Surrogate-model predictions

Calculations on I-42d AgGaTe2(110) on I4/mmm Ba2PbO4(110) with estimated r2SCAN+rVV10 yield a work of separation W_sep of 0.82 J m⁻².
With estimated r2SCAN+rVV10, we obtain for TaN(112̄0) (P6̄m2)/tetragonal MnGa(001) a work of separation W_sep of 3.99 J m⁻².
Calculations on tetragonal Ba₂Nb₅O₉(001)/tetragonal SnO₂(110) with estimated r2SCAN+rVV10 (remark: this method failed a lab check: work of separation) yield a work of separation W_sep of 1.85 J m⁻².
Calculations on tetragonal FeNi(001)/β-PbF₂(110) with estimated r2SCAN+rVV10 (remark: this method failed a lab check: work of separation) yield a work of separation W_sep of 1.14 J m⁻².
Calculations on trigonal Ta₂C(0001)/cubic CdTe(111)B with estimated r2SCAN+rVV10 (remark: this method failed a lab check: work of separation) yield a work of separation W_sep of 2.54 J m⁻².
With estimated r2SCAN+rVV10, we obtain for Pm-3m PaIr3(110) on Pnnm PtO2(100) (remark: this method failed a lab check: work of separation) a work of separation W_sep of 4.55 J m⁻².
With estimated r2SCAN+rVV10, we obtain for delafossite PtCoO₂(0001)/cubic PbS(110) (remark: this method failed a lab check: work of separation) a work of separation W_sep of 2.76 J m⁻².
Calculations on cubic SrTl(110)/ilmenite-type CaSnO₃(101̄4) with estimated r2SCAN+rVV10 (remark: this method failed a lab check: work of separation) yield a work of separation W_sep of 1.34 J m⁻².